Estimates for ideal, clean interfaces

ML-predicted r2SCAN+rVV10 run on Pm3̄m NbO(100) with an Immm V₃B₄(112) overlayer finished: work of separation per unit area = 4.21 J/m^2
ML-predicted r2SCAN+rVV10 run on I4̄2d MgGeAs₂(100) with a P6₃mc MoN(101̄0) overlayer (remark: this method failed a lab check: work of separation) finished: work of separation per unit area = 2.03 J/m^2
ML-predicted r2SCAN+rVV10 run on Fmmm Cs₂P₃(111) with a Pm3̄m NdZn(111) overlayer (remark: this method failed a lab check: work of separation) finished: work of separation per unit area = 0.95 J/m^2
ML-predicted r2SCAN+rVV10 run on Sb(0001) on Ta2Si(112) (CuAl2 structure) (remark: this method has passed no lab check, and failed one on pairs that react) finished: interface separation energy = 1.58 J/m^2
ML-predicted r2SCAN+rVV10 run on P4/nmm SrTiN2(001) on Cmcm InPO4(011) finished: work of separation per unit area = 1.43 J/m^2
ML-predicted r2SCAN+rVV10 run on Ca(001)/orthorhombic perovskite-structured LaInO₃(010) interface (remark: this method failed a lab check: a work of adhesion's change between two substrates) finished: interface separation energy = 3.39 J/m^2
ML-predicted r2SCAN+rVV10 run on Fm3̄m LaMg₃(110) with a Fm3̄m Co₂MnSn(100) overlayer finished: work of separation per unit area = 3.25 J/m^2
ML-predicted r2SCAN+rVV10 run on Fm-3m Au(111) on P42/n Ag4SiO4(111) (remark: this method failed a lab check: work of separation) finished: work of separation per unit area = 1.28 J/m^2
ML-predicted r2SCAN+rVV10 run on P4/mmm TaRu(110) on P63/mmc Zr2InN(0001) finished: work of separation per unit area = 4.54 J/m^2
ML-predicted r2SCAN+rVV10 run on P2₁/m HfTe₃(001) with a P4/mcc TaTe₄(100) overlayer finished: work of separation per unit area = 0.3 J/m^2
ML-predicted r2SCAN+rVV10 run on F4̄3m AgI(111)A with a Fddd RuGa₂(001) overlayer finished: work of separation per unit area = 0.95 J/m^2
ML-predicted r2SCAN+rVV10 run on Pm-3m PaIr3(100) on P4/nmm NdOBr(001) (remark: this method failed a lab check: work of separation) finished: work of separation per unit area = 0.81 J/m^2